Predictions of a model fitted to DFT for known or invented materials (not first-principles results).

ML-HSE run on Li5CuPd4In6 in F-43m finished: predicted E_gap = 0.00 eV
ML-DD-r2SCANH with spin-orbit coupling run on Ga2NP in R3m finished: predicted E_gap = 1.95 eV